Estimates, from a fitted model

Columns: ML-estimated Debye temperature [K]; ML-estimated bulk modulus [gigapascals]; ML-estimated thermal conductivity [W/(m K)]; ML-estimated modulus of elasticity [GPa]
LaNi2P0.9Ge1.1 366 122 19 156
Mg4Ni7As6 307 105 14 109
GdGe2Ir2 252 154 15 163
LaCu3Ti4O12 602 203 3.0 260
Al0.25Tl0.75 93.2 37.2 33 18.6
Ga5P11 406 71 6.4 121
Yb6CsDyCd3S14 232 61 1.7 67
Mn2Sb0.94Ge0.06 242 56 3.8 67
Nb5Cr3 369 204 39 162
Dy4P3 289 90 8 115
LiGdAl4 413 69 24 114
ScC 726 158 21 249
RbCd4P3 217 40.4 1.9 50
H3Re (#204) 399 99 19 163
Zr2Fe0.39Ni0.61 229 103 7.2 77
SrGa0.14Al0.86Ge (#187) 266 50 11 82
Ba0.92Ni4Sb1.81Sn10.19 249 81 17 103
Ge0.85Si0.15O2 417 60 6.4 86
Ba2MnZn2As2Se2 226 47.0 1.3 72
Ba0.712Si0.178Ir4P12 397 164 8.0 224
EuAs3Pd5 220 113 9 93
LaPt0.32Si1.68 337 96 7.7 131
CuPd2Si 296 171 34 143
SrYAgSe3 227 51 1.1 68